These calculated values have been blurred a little, so none is exact

HfO2 in Pca21, Al on Hf's site next to Mg on Hf's site by approximate HSE06 (remark: the host may rearrange around Al_Hf–Mg_Hf(0); the host may rearrange around Mg_Hf(0)) => binding energy (positive if they attract) (Al_Hf(0) + Mg_Hf(0) → Al_Hf–Mg_Hf(0)) 1.09 eV
HfZrO4 in No. 7, Va_Hf–H_i pair, an ordered alloy by approximate HSE06 (remark: v_Hf can rearrange into a lower defect) => binding energy (positive if they attract) (v_Hf(-2) + H_i(+1) → v_Hf–H_i(-1)) 1.56 eV